Output of a DFT surrogate for materials that may not exist (not simulated directly):

Rb2CuSbTe4 (I-42m) by ML-r2SCAN+rVV10 -> elastic constant C66 12.4 GPa